None of the values below was calculated or measured; each is a machine-learned estimate of what the named method would yield. Some random noise has been added.

Estimated r2SCAN | an overlayer of TiN(001) on WB(112) (α-MoB structure) with Mn at 10.4 atoms per nm² at the buried interface (remark: not checked against measurements) | relaxed work of separation (impurity left on the energetically preferred surface) | 2.79 J/m²
With estimated r2SCAN, the separation energy per unit area (after relaxation, impurity kept on the side that minimizes the energy) for Mg(0001) deposited over H impurities at 8.0e14 cm⁻² on B-ended ScB2(11-21) (aluminium diboride structure) (remark: not checked against measurements) is about 1.13 J/m².
For the relaxed separation work (lower of the values for leaving the impurity on the film or on the substrate) for Cu(001) deposited over 8.5 atoms of P per square nanometre on TaSi2(0001) (C40 structure) (remark: this method has passed no lab check, and failed one on pairs that react), the estimated r2SCAN+rVV10 value is about 2.3 J/m2.
The work of separation (relaxed separated slabs minus the joined interface, per unit area, with the impurity on its preferred side) for the W(110)/niobium monoxide-type NbO(110) junction incorporating Cl at an areal density of 14.0 nm^-2 (remark: not checked against measurements), according to estimated r2SCAN, is about 1.7 J/m².
The estimated r2SCAN prediction for the impurity-modified work of separation of the Pt(111)/β-gallia-type Ga2O3(100) interface after the addition of 2.8e14 atoms/cm² of P (remark: not checked against measurements) is about 0.1 J/m².
Density functional theory with estimated r2SCAN+rVV10 puts the work of separation (relaxed separated slabs minus the joined interface, per unit area, with the impurity on its preferred side) for Au(111) deposited over 8.2 atoms/nm² of O on rock salt-type VC(001) (remark: this method has passed no lab check, and failed one on pairs that react) at 0.6 J/m2.
Based on estimated r2SCAN+rVV10, the impurity-modified work of separation for the Ni(001)/PtCoO2(01-12) (delafossite structure) stack with an amount of H equivalent to 0.41 ML between the layers (remark: this method has passed no lab check, and failed one on pairs that react) is estimated at 2.7 J/m².
In this work, the interfacial work of separation for the Pb(001)/caesium chloride-type RuSi(110) stack with B at 11.1 atoms per nm² between the layers (remark: not checked against measurements) at the estimated r2SCAN level is about 0.7 J/m².
Applied to Ag(001) deposited over 5.3 atoms/nm² of Mn on Ti2N(101) (anti-rutile structure) (remark: this method has passed no lab check, and failed one on pairs that react), estimated r2SCAN+rVV10 gives the relaxed separation energy per unit area as about 3.00 J/m².
Modelling an overlayer of Cr(110) on Zr-ended Zr2SnC(0001) (211 MAX structure) with 3.1 Mg atoms per square nanometre at the buried interface (remark: this method has passed no lab check, and failed one on pairs that react) with estimated r2SCAN+rVV10, one finds that the relaxed work of adhesion is 2.63 J/m².
In estimated r2SCAN+rVV10, the relaxed separation energy per unit area associated with the Au(111)/Ti-ended 211 MAX-type Ti2SC(0001) interface after the addition of C at a coverage of 3/4 ML (remark: this method has passed no lab check, and failed one on pairs that react) is 1.02 J/m2.
Modelling the interface between Pd(001) and O-ended delafossite-type PtCoO2(0001) containing 11.0 atoms/nm² of O (remark: not checked against measurements) with estimated r2SCAN, one finds that the work of adhesion (energy per area to part the interface into relaxed surfaces, leaving the impurity where the energy is lower) is 0.0 J/m².
Result for CuAu(101) bonded to SnO2(101) (rutile structure) with a sheet density of 1.1e15 Mn atoms per cm² in between (remark: not checked against measurements), estimated r2SCAN level, work of separation (relaxed separated slabs minus the joined interface, per unit area, with the impurity on its preferred side): 1.6 J/m2.
The estimated r2SCAN data give the work of separation after relaxation for the Co(0001)/HfO2(111) (baddeleyite structure) interface after the addition of 4.1e14 atoms/cm² of F (remark: not checked against measurements) as about 1.1 J/m2.
At the estimated r2SCAN level, the relaxed film-substrate work of separation for Mo(110) on Ta3N5(110) (pseudobrookite structure) with Cl impurities at 5.3e14 cm⁻² trapped beneath the film (remark: not checked against measurements) is about 0.2 J/m².
If you need the interfacial work of separation for an overlayer of Pb(001) on ζ-Fe2N-type Mo2C(111) with 4.8e14 atoms/cm² of Cr at the buried interface (remark: not checked against measurements), estimated r2SCAN gives 1.9 J/m².
